Estimated by a model fitted to DFT

crystal  theory  remark  work of separation [J/m²]
Fm-3m Au(111)/Cmcm ZrSi2(021) junction  surrogate r2SCAN+rVV10  -  2.44
P-31m Ta2N(0001)/Fd-3m NdMg2(111) junction  surrogate r2SCAN+rVV10  -  3.24
Fm-3m LaP(100) on Fm-3m BaTe(100)  surrogate r2SCAN+rVV10  -  0.47
La(111)–Mo2C(101) (ζ-Fe2N structure) interface  surrogate r2SCAN+rVV10  this method has passed no lab check, and failed one on pairs that react  3.22
Cmcm Zr3AlN(021)/Fm-3m TbAs(100) junction  surrogate r2SCAN+rVV10  -  2.12
P-6m2 TaN(10-10)/Pnma NiSi(111) junction  surrogate r2SCAN+rVV10  -  2.2
P63/mmc MnTe(10-10)/Pm-3m Mg3NF3(100) junction  surrogate r2SCAN+rVV10  -  0.35
I4/mcm CuAl2(101)/P2/c MgWO4(010) junction  surrogate r2SCAN+rVV10  this method failed a lab check: work of separation  0.75
Pnma Fe3C(010)/Pm-3m HoHg(110) junction  surrogate r2SCAN+rVV10  -  2.9
P6/mmm TiB2(10-12)/P213 CoSi(100) junction  surrogate r2SCAN+rVV10  -  3.94
P4/mmm TaRu(110)/Pnma Co2Si(100) junction  surrogate r2SCAN+rVV10  -  5.21
I4/mmm MoSi2(101)/Pnma Sr2Ge(001) junction  surrogate r2SCAN+rVV10  this method failed a lab check: work of separation  1.79
Im-3m W(100)/I4/mmm Gd2BiO2(103) junction  surrogate r2SCAN+rVV10  -  3.04
C2/m Ni3Sn4(100)/Fm-3m Ag(110) junction  surrogate r2SCAN+rVV10  -  2.26
TiAl(101)–C(111) (diamond structure) interface  surrogate r2SCAN+rVV10  this method failed its lab check  2.19
P42/mnm CoGa3(111)/Pm-3m TbHg(111) junction  surrogate r2SCAN+rVV10  -  2.65
Pna21 MgGeN2(010)/Pnma LaFeO3(100) junction  surrogate r2SCAN+rVV10  -  1.71
P-6m2 MoP(10-11)/P4/nmm Ta2Se(001) junction  surrogate r2SCAN+rVV10  -  1.11
P6/mmm YGa2(0001)/R-3m Bi2Te2Se(0001) junction  surrogate r2SCAN+rVV10  this method failed a lab check: work of separation  1.96
P6/mmm YSi2(11-20)/I4/mmm Pt2Si(101) junction  surrogate r2SCAN+rVV10  -  2.82
Fd-3m Ge(110)/Pnma BiCuS2(001) junction  surrogate r2SCAN+rVV10  -  0.71
P4/nmm InBi(001) on P63/mmc BN(0001)  surrogate r2SCAN+rVV10  this method failed a lab check: work of separation  0.29
P42/mnm GeO2(110)/F-43m NbRuSb(110) junction  surrogate r2SCAN+rVV10  -  1.93
Fm-3m Pt(100)/P63mc CdS(0001)A junction  surrogate r2SCAN+rVV10  this method failed a lab check: work of separation  2.14
Fm-3m Al(100)/Pm-3m ZrRh3(100) junction  surrogate r2SCAN+rVV10  -  6.18
V(110)–Pt-ended PtCoO2(0001) (delafossite structure) interface  surrogate r2SCAN+rVV10  this method has passed no lab check, and failed one on pairs that react  7.72
P63mc Ru7B3(0001)/P-6m2 ZrTe(10-11) junction  surrogate r2SCAN+rVV10  -  3.85
P4/nmm BaHfN2(001)/P4/nmm LaSF(101) junction  surrogate r2SCAN+rVV10  -  0.73
Cu3Au(111)–MgF2(101) (rutile structure) interface  surrogate r2SCAN+rVV10  this method failed a lab check: a work of adhesion's change between two substrates  0.63
Fm-3m ThN(111)/I4/mmm TiGa3(001) junction  surrogate r2SCAN+rVV10  -  3.17
Pm-3m ZrIr3(100) on P6/mmm YSi2(10-10)  surrogate r2SCAN+rVV10  -  6.63
P63/mmc Cd(0001)/Pm-3n V3Sb(111) junction  surrogate r2SCAN+rVV10  -  2.21